Surrogate-model predictions

When the Tc(10-10)/Ti(0001) interface is calculated with ML-r²SCAN+rVV10, the ideal work of separation (W_sep) is 5.27 J/m^2. We ran ML-r²SCAN+rVV10 on the Sb2Te(0001)/MoP(0001) interface and found that its ideal work of separation (W_sep) is 2.2 J/m^2. We ran ML-r²SCAN+rVV10 on the SrSe(100)/Ga4GeO8(20-1) interface and found that its ideal work of separation (W_sep) is 0.54 J/m^2. When the TaN(11-20) [P-62m]/KDyS2(10-14) interface is calculated with ML-r²SCAN+rVV10 (remark: this method failed a lab check: work of separation), the ideal work of separation (W_sep) is 0.68 J/m^2. When the MgB2(10-11)/ZrTe(10-10) interface is calculated with ML-r²SCAN+rVV10, the ideal work of separation (W_sep) is 0.71 J/m^2. We ran ML-r²SCAN+rVV10 on the MgAl2O4(100)/Sr2TiO4(001) interface and found that its ideal work of separation (W_sep) is 1.79 J/m^2. When the Pd(111)/Co2B(110) interface is calculated with ML-r²SCAN+rVV10, the ideal work of separation (W_sep) is 4.33 J/m^2. We ran ML-r²SCAN+rVV10 on the RhTe(10-11)/NbAs(101) interface and found that its ideal work of separation (W_sep) is 2.25 J/m^2. We ran ML-r²SCAN+rVV10 on the TbN(100)/Sr2SnS4(100) interface and found that its ideal work of separation (W_sep) is 0.68 J/m^2. When Pm-3m CuAu3(100) on R-3m Ca2PI(10-14) is calculated with ML-r²SCAN+rVV10 (remark: this method failed a lab check: work of separation), the ideal work of separation (W_sep) is 1.29 J/m^2. We ran ML-r²SCAN+rVV10 on the InTe(110)/Ta2B(101) interface and found that its ideal work of separation (W_sep) is 2.31 J/m^2. When Pnma FeB(110) on P63/mmc V2AlC(0001) is calculated with ML-r²SCAN+rVV10, the ideal work of separation (W_sep) is 4.56 J/m^2. We ran ML-r²SCAN+rVV10 on Fm-3m Cu(111) on R-3m RbSmSe2(0001) (remark: this method failed a lab check: work of separation) and found that its ideal work of separation (W_sep) is 0.38 J/m^2. When the Pt2Si(101)/TaN(10-10) [P-6m2] interface is calculated with ML-r²SCAN+rVV10, the ideal work of separation (W_sep) is 1.37 J/m^2. We ran ML-r²SCAN+rVV10 on the FeNi(101)/CdZnTe2(100) [zincblende (110)] interface (remark: this method failed a lab check: work of separation) and found that its ideal work of separation (W_sep) is 1.47 J/m^2. When the In(110)/PdGa(110) interface is calculated with ML-r²SCAN+rVV10, the ideal work of separation (W_sep) is 2.29 J/m^2. We ran ML-r²SCAN+rVV10 on the Ta3B2(100)/Cd(10-10) interface and found that its ideal work of separation (W_sep) is 2.49 J/m^2. We ran ML-r²SCAN+rVV10 on P212121 BaGeO3(001) on I4/mmm Na2HgO2(001) and found that its ideal work of separation (W_sep) is 0.48 J/m^2. We ran ML-r²SCAN+rVV10 on the GdSb(100)/V2AlC(10-10) interface and found that its ideal work of separation (W_sep) is 1.75 J/m^2. When P63/mmc BN(0001) on P42/mnm NiF2(110) is calculated with ML-r²SCAN+rVV10, the ideal work of separation (W_sep) is 0.33 J/m^2. When Pmmn Cu3Al(021) on Pm-3m NbO(100) is calculated with ML-r²SCAN+rVV10, the ideal work of separation (W_sep) is 3.24 J/m^2. When the TiSi2(021) [Cmcm]/Zn2PN3(100) interface is calculated with ML-r²SCAN+rVV10 (remark: this method failed a lab check: work of separation), the ideal work of separation (W_sep) is 1.4 J/m^2. When the Ca3SnO(100)/NdPdBi(100) interface is calculated with ML-r²SCAN+rVV10, the ideal work of separation (W_sep) is 1.29 J/m^2. When Fm-3m Ir(100) on Fm-3m NiO(100) is calculated with ML-r²SCAN+rVV10 (remark: this method failed a lab check: work of separation), the ideal work of separation (W_sep) is 1.61 J/m^2.